Crystal; Method; Remark; Hole barrier from the first layer into the second [eV]
Si1−xGex (x = 0.625)/Si1−xGex (x = 0.1875) heterostructure grown on Si0.625Ge0.375(110); ML-HSE06 + SOC; this method failed a lab check; 0.39
CdS0.5Se0.5/In0.625Ga0.375As on InAs0.1875P0.8125(001); ML-HSE06 + SOC; this method failed a lab check; -1.01